crystal	symmetry	system	method	remark	result
Ir₃FeTi₂O₉	R3̄c, no. 167	-	ML-r2SCAN+U	-	shear modulus of elasticity 79 GPa
K₀.₅Ag₀.₅NbO₃/lanthanum scandate heterojunction on CaHfO₃(001)	-	-	an ML model of a dielectric-dependent hybrid + SOC	this method failed a lab check	valence band step from the second layer to the first layer 0.40 eV
MgAgKS₂	P2₁2₁2₁, no. 19	-	ML-DFT-r2SCAN	-	hole effective mass 1.33 m0
Mg5Be10Se9S6	Cmce	(131) surface	an ML model of the study of adsorption in HSE06+D4 (starting from r2SCAN+rVV10's structures)	-	E_ads(S) from HSE06+D4 0.10 eV
Na3VO4	Pm	-	ML-r2SCAN+rVV10	-	formation energy -2.34 eV/atom
Zn₄Ti₂Se₆SO₅	R3̄c, no. 167	-	ML-DFT-r2SCAN	-	hole effective mass 0.81 m0
amorphous Si85B8Al7 oxynitride with 40% N	-	-	ML-r2SCAN+rVV10	a learned potential made the glass	ΔE_form -2.08 eV/atom
SrGeF4	I4/mcm	-	ML-DFT-r2SCAN	-	hole effective mass 4.9 m0
a-HfO₂ with a Be₃Ti overlayer	-	-	ML-DFT-r2SCAN	a learned potential made the glass	unrelaxed work of separation 3.49 J/m²
Mn	Fm3̄m, no. 225	dilute solid solution of gold	ML-DFT-r2SCAN	-	dissolution energy from the elemental solute -0.22 eV
P42/mnm TaO2(100) on I4/mmm K2MgH4(001)	-	-	ML-r2SCAN+rVV10 with HSE06 band edges	this method failed a lab check	electron injection barrier 3.92 eV
SnSrO₂ (100) surface	P2₁/c, no. 14	-	ML-r2SCAN+rVV10	-	surface energy σ 0.39 J/m²
C₁₆H₁₄Ag₂CuN₆	C2/c, no. 15	-	ML-DFT-r2SCAN	without LO-TO splitting	highest phonon wavenumber at q = 0 (without LO–TO splitting) 3375 cm^-1
W₂CSb	P6₃/mmc, no. 194	-	ML-DFT-r2SCAN	-	bulk resistivity at room temperature 34.5 μΩ-cm
non-crystalline Co₈₁Ti₁₉	-	-	ML-DFT-r2SCAN	a learned potential made the glass	ΔE_form -0.03 eV/atom
PdBi₂/1L-MoTe₂	-	-	ML-r2SCAN+rVV10	-	unrelaxed work of separation W_sep 0.35 J/m²
Pt₅PdBa₁₂ (010) surface	C2/m, no. 12	-	ML-r2SCAN+rVV10	-	surface energy σ 0.39 J/m²
La₀.₄₂Sr₀.₄Zr₀.₁₈O₁.₃₉ glass	-	-	ML-r2SCAN+rVV10	a learned potential made the glass	E-modulus 70 GPa
Pb(001) on TaN-ended TaN(10−11) (tungsten carbide structure)	-	-	ML-r2SCAN+rVV10	this method failed a lab check	work of interfacial separation per unit area 1.48 J/m²
Sc3AlN4	Pmmm	(112) surface	an ML model of the study of adsorption in HSE06+D4 (starting from r2SCAN+rVV10's structures)	-	CO adsorption energy (HSE06+D4) -1.36 eV
a-Al₂O₃ with a largely disordered Y₃Mg overlayer	-	-	ML-DFT-r2SCAN	a learned potential made the glass; this method failed a lab check	effective work function of the metal on the dielectric 3.28 eV
PaO₃₄F	C2/m, no. 12	-	ML-DFT-r2SCAN	-	incompressibility 11.2 GPa
film of HfMo₂(111) on copper indium oxide (112̄0)	-	-	ML-r2SCAN+rVV10	this method failed a lab check	interface separation energy 3.92 J/m²
Sr2Ga2Te5	Pna21	Fe on Ga's site, in the growth that favours it most	ML-r2SCAN+rVV10 with HSE06 band edges	further charges may be stable	formation energy (EF = Eg/2) 0.40 eV